Estimated by a model fitted to DFT

With ML-estimated HSE06, we obtain for the nearest-neighbour configuration of the Fe_i defect and O occupying one N site in wurtzite AlN (remark: shallow levels aren't counted) a transition level below conduction band (+2/+1) of 3.13 eV.